Estimated by a model fitted to DFT

When a film of C15 MgCu₂ (100) on orthorhombic Ti₃B₄ (001) is calculated with ML-r2SCAN+rVV10, the ideal work of separation is 3.1 J m⁻².
When P3221 SiO2(10-10) on Pcca BiGaO3(010) is calculated with ML-r2SCAN+rVV10, the ideal work of separation is 1.5 J m⁻².